A machine-learned model estimated all of the following values to approximate the stated functional; they are not calculations or measurements. Some random noise has been added.

In the case of a vacant Ga site in zinc-blende GaSb after capturing an extra Mn atom between lattice sites, the pair binding energy (neutral charge states, negative if unbound) from ML-estimated HSE06 is 3.1 eV.
Note that the ML-estimated r2SCAN+rVV10 work of separation (relaxed separated slabs minus the joined interface, per unit area, with the impurity on its preferred side) for a film of Cr(110) on SrF2(111) (fluorite structure) with 13.9 F atoms per square nanometre at the interface (remark: this method failed a lab check: a work of adhesion's change between two substrates) is 0.3 J/m2.
Our ML-estimated HSE06 estimate of the pair binding strength (energy by which the neutral pair lies below its separate neutral constituents) for an interstitial Ni atom trapped at the V_O defect in Ga2O3 is 2.2 eV.
With exchange and correlation described by ML-estimated r2SCAN, the work of separation after relaxation for the In(101)/SrO(001) (rock salt structure) boundary decorated with Ti impurities at 1.2e15 cm⁻² (remark: not checked against measurements) is about 1.2 J/m2.
ML-estimated HSE06 neutral-pair binding energy for the Ti_i defect with F occupying one Ge site as its nearest neighbour in Ge (Fd-3m): about 2.7 eV.
In the case of the Ti2Pd/Si(110) interface with Se on a host lattice site (remark: an idealized interface), the energy of segregation (dopant at the optimal interface site minus dopant in the semiconductor) from ML-estimated r2SCAN is -2.9 eV.
The ML-estimated HSE06 number for the pair dissociation energy (energy needed to split the neutral pair into isolated neutral defects) of a pair of adjacent defects in CdTe (F-43m) comprising one Mo atom in place of a host Cd atom and the Nb interstitial is 2.6 eV.
